Calculated results with some random noise added

approximate HSE06 predicts that the nitrogen-copper pair (N_O–Cuᵢ) in monoclinic hafnium oxide has an association energy (positive means attraction) for neutral pair from neutral constituents of 3.77 eV. approximate HSE06 predicts that the vacancy-hydrogen pair (V_Al–Hᵢ) in theta-alumina has an association energy (positive means attraction) for V_Al²⁻ + Hᵢ⁺ -> (V_Al-Hᵢ)⁻ of 3.01 eV.